Estimated by a model fitted to DFT

Within ML-estimated r²SCAN+rVV10, R-3m HgIn(01-12) on R-3m BaTiF6(11-20) (remark: this method failed a lab check: work of separation) is found to have a work of separation of 0.32 J/m².
P6/mmm YCo5(0001) on Aea2 Si2CN4(100) was studied in ML-estimated r²SCAN+rVV10 (remark: this method failed a lab check: work of separation), where its work of separation equals 1.89 J/m².
Within ML-estimated r²SCAN+rVV10, Sb2TeSe2(0001) on a TlI(010) substrate is found to have a work of separation of 0.31 J/m².
Cmcm ZrGe2(010) on I4/mcm Ir3Si(110) was studied in ML-estimated r²SCAN+rVV10, where its work of separation equals 5.5 J/m².